Estimates for ideal, clean interfaces

Q: What does estimated r²SCAN+rVV10 give for P4/nmm Ba2OTe(001) on Fm-3m Tl2PtCl6(100)?
A: The interfacial work of separation is 0.42 J m-2.

Q: What does estimated r²SCAN+rVV10 give for cubic ErSb (100) deposited on tetragonal TaTe$_4$ (100)?
A: The interfacial work of separation is 0.55 J m-2.

Q: What does estimated r²SCAN+rVV10 give for Pm-3m KMnF3(100) on F-43m LiAlSi(100)?
A: The interfacial work of separation is 2.09 J m-2.

Q: What does estimated r²SCAN+rVV10 give for Pm-3m LaPb3(111) on P-421c Pd4S(001)?
A: The interfacial work of separation is 2.77 J m-2.

Task: estimate the estimated r²SCAN+rVV10 result for hexagonal V$_2$AlC (0001) deposited on cubic RbGeI$_3$ (110) (remark: this method failed a lab check: work of separation).
Answer: interfacial work of separation 1.94 J m-2

Q: What does estimated r²SCAN+rVV10 give for Sb (0001) on ZrO$_2$ ($\bar{1}$11) (baddeleyite structure) (remark: this method failed a lab check: a work of adhesion's change between two substrates)?
A: The interfacial work of separation is 0.41 J m-2.

Task: estimate the estimated r²SCAN+rVV10 result for rhombohedral Bi (01$\bar{1}$2) deposited on cubic V$_3$Si (100).
Answer: interfacial work of separation 2.4 J m-2

Task: estimate the estimated r²SCAN+rVV10 result for Cmc21 WP2(111) on P63/mmc Pt2Si3(10-10).
Answer: interfacial work of separation 2.22 J m-2

Q: What does estimated r²SCAN+rVV10 give for orthorhombic Ba$_2$ZnBi$_2$ (010) deposited on rhombohedral B (01$\bar{1}$2)?
A: The interfacial work of separation is 1.41 J m-2.

Task: estimate the estimated r²SCAN+rVV10 result for Ta(110) on B-ended TaB2(0001) (aluminium diboride structure) (remark: this method has passed no lab check, and failed one on pairs that react).
Answer: interfacial work of separation 6.3 J m-2

Q: What does estimated r²SCAN+rVV10 give for Pnma Pt2Ge3(100) on 6H SiC(0001)B (remark: this method failed a lab check: work of separation)?
A: The interfacial work of separation is 3.28 J m-2.

Q: What does estimated r²SCAN+rVV10 give for orthorhombic Cs$_2$Se$_3$ (010) deposited on rhombohedral SrCN$_2$ (01$\bar{1}$2)?
A: The interfacial work of separation is 0.26 J m-2.

Q: What does estimated r²SCAN+rVV10 give for Pnma BaCl2(100) on Pm-3m Ca3SnO(100)?
A: The interfacial work of separation is 0.64 J m-2.

Task: estimate the estimated r²SCAN+rVV10 result for P-4m2 CdZnTe2(100) [zincblende (110)] on P-43m Cu3NbS4(110).
Answer: interfacial work of separation 0.56 J m-2

Q: What does estimated r²SCAN+rVV10 give for AlB2-type ThNi$_2$ (10$\bar{1}$0) deposited on hexagonal Hf$_3$Al$_3$C$_5$ (0001)?
A: The interfacial work of separation is 3.83 J m-2.

Task: estimate the estimated r²SCAN+rVV10 result for fcc Pt (100) deposited on anti-ThCr2Si2-type Gd$_2$BiO$_2$ (001).
Answer: interfacial work of separation 4.2 J m-2

Q: What does estimated r²SCAN+rVV10 give for Cr (110) on N-terminated MoN (11$\bar{2}$0) (δ-MoN structure) (remark: this method has passed no lab check, and failed one on pairs that react)?
A: The interfacial work of separation is 3.36 J m-2.

Task: estimate the estimated r²SCAN+rVV10 result for monoclinic CuAl (11$\bar{2}$) deposited on orthorhombic Pt$_2$Ge$_3$ (100).
Answer: interfacial work of separation 3.12 J m-2

Q: What does estimated r²SCAN+rVV10 give for hexagonal Ru (10$\bar{1}$0) deposited on cubic HfC (100)?
A: The interfacial work of separation is 3.59 J m-2.

Q: What does estimated r²SCAN+rVV10 give for hexagonal WB$_2$ (0001) deposited on orthorhombic GeSe (100) (remark: this method failed a lab check: work of separation)?
A: The interfacial work of separation is 2.66 J m-2.

Task: estimate the estimated r²SCAN+rVV10 result for AuCu3-type TmIn$_3$ (110) deposited on perovskite CaSnO$_3$ (001) (remark: this method failed a lab check: work of separation).
Answer: interfacial work of separation 2.04 J m-2

Q: What does estimated r²SCAN+rVV10 give for L21 Co$_2$FeAl (110) deposited on cubic YPt$_3$ (100)?
A: The interfacial work of separation is 4.16 J m-2.

Q: What does estimated r²SCAN+rVV10 give for β′-NbRu (111) deposited on orthorhombic Cr$_3$C$_2$ (001)?
A: The interfacial work of separation is 4.59 J m-2.

Q: What does estimated r²SCAN+rVV10 give for A15 Nb$_3$Au (110) deposited on C15 ZrW$_2$ (110)?
A: The interfacial work of separation is 6.05 J m-2.

Task: estimate the estimated r²SCAN+rVV10 result for orthorhombic FeAl$_6$ (100) deposited on tetragonal InGaSb$_2$ (112) [zincblende (110)] (remark: this method failed a lab check: work of separation).
Answer: interfacial work of separation 1.24 J m-2

Q: What does estimated r²SCAN+rVV10 give for Fe (110) on NiSi (111) (MnP structure) (remark: this method has passed no lab check, and failed one on pairs that react)?
A: The interfacial work of separation is 4.07 J m-2.

Task: estimate the estimated r²SCAN+rVV10 result for Cmcm VB(010) on I-43d Y2C3(100).
Answer: interfacial work of separation 3.51 J m-2

Q: What does estimated r²SCAN+rVV10 give for L12 ThRh$_3$ (110) deposited on tetragonal CuAl$_2$ (110)?
A: The interfacial work of separation is 4.86 J m-2.

Task: estimate the estimated r²SCAN+rVV10 result for orthorhombic Y$_3$Ge$_4$ (001) deposited on bcc Mo (111).
Answer: interfacial work of separation 3.34 J m-2

Q: What does estimated r²SCAN+rVV10 give for cubic FeNi$_3$ (100) deposited on cubic ZnS (100) (remark: this method failed a lab check: work of separation)?
A: The interfacial work of separation is 2.54 J m-2.

Q: What does estimated r²SCAN+rVV10 give for cubic PtP$_2$ (110) deposited on cubic SrTiO$_3$ (110)?
A: The interfacial work of separation is 1.24 J m-2.

Task: estimate the estimated r²SCAN+rVV10 result for P-3m1 Ag2F(10-10) on P-3m1 Nd2O2S(0001) (remark: this method failed a lab check: work of separation).
Answer: interfacial work of separation 1.34 J m-2